Within ML-r²SCAN+rVV10, the point defect v$_{O}^{0}$ in strontium calcium indium oxide (Sr$_2$CaInO) [P4/mmm] (O-rich limit) is found to have an E$_{form}$ of 6.9 eV.

Within ML-r²SCAN, the point defect Va$_{O}^{0}$ in vanadium niobium oxide (VNbO$_5$) [Pnma] (O-rich limit) is found to have an E$_{form}$ of 3.8 eV.

The point defect v$_{Ir}^{0}$ in intermetallic La$_2$IrPdAg [P4/nmm] (Ir-rich limit) was studied in ML-r²SCAN, where its E$_{form}$ equals 1.2 eV.

Within ML-r²SCAN, the point defect v$_{Zn}^{0}$ in intermetallic LaZn$_2$Al$_5$ [Immm] (Zn-rich limit) is found to have an E$_{form}$ of 0.5 eV.

The point defect v$_{I}^{0}$ in Ag$_6$PS$_5$I [Cc] (I-rich limit) was studied in ML-r²SCAN, where its E$_{form}$ equals 1.9 eV.

The point defect v$_{Mn}^{0}$ in intermetallic Mg$_5$MnRh$_6$ [Cmmm] (Mn-rich limit) was studied in ML-r²SCAN, where its E$_{form}$ equals 2.9 eV.

Within ML-r²SCAN+rVV10, a neutral La vacancy in La2P2Se6 [P21/c] (La-rich) is found to have an E$_{form}$ of 8.4 eV.

Within ML-r²SCAN, the point defect v$_{Ag}^{0}$ in intermetallic Pd$_3$Pt$_2$Ag [P4/mmm] (Ag-rich limit) is found to have an E$_{form}$ of 1.0 eV.

Within ML-r²SCAN, a neutral N vacancy in Zr2GeN [Immm] (N-rich) is found to have an E$_{form}$ of 3.7 eV.

Within ML-r²SCAN, the point defect v$_{Ga}^{0}$ in lutetium gallium carbide (Lu$_3$GaC) [Pm$\bar{3}$m] (Ga-rich limit) is found to have an E$_{form}$ of 3.8 eV.

A neutral Ir vacancy in Y2Sc3Ir2 [C2/m] (Ir-rich) was studied in ML-r²SCAN, where its E$_{form}$ equals 3.0 eV.

Within ML-r²SCAN, the point defect v$_{Ti}^{0}$ in intermetallic Ti$_7$Fe$_{14}$Co$_3$ [I4$_1$/acd] (Ti-rich limit) is found to have an E$_{form}$ of 2.9 eV.

Within ML-r²SCAN, the point defect v$_{O}^{0}$ in RaGeO$_3$ [R$\bar{3}$] (O-rich limit) is found to have an E$_{form}$ of 4.4 eV.

A neutral Na vacancy in Er4NaS3 [Pm-3m] (Na-rich) was studied in ML-r²SCAN, where its E$_{form}$ equals 0.2 eV.

The point defect v$_{N}^{0}$ in MgYSi$_4$N$_7$ [P6$_3$mc] (N-rich limit) was studied in ML-r²SCAN, where its E$_{form}$ equals 4.5 eV.

Within ML-r²SCAN, the point defect v$_{Pd}^{0}$ in intermetallic SrCu$_3$Pd$_{10}$Pt$_3$ [Cm] (Pd-rich limit) is found to have an E$_{form}$ of 0.7 eV.